Estimates for ideal, clean interfaces

Pm-3m VIr3(100) on I4/mcm Cr5B3(101) was studied in ML-predicted r2SCAN+rVV10, where its work of separation W$_{sep}$ equals 6.35 J/m2. Fm-3m TiC(100) on P4/nmm PrOI(001) was studied in ML-predicted r2SCAN+rVV10 (remark: this method failed a lab check: work of separation), where its work of separation W$_{sep}$ equals 0.27 J/m2.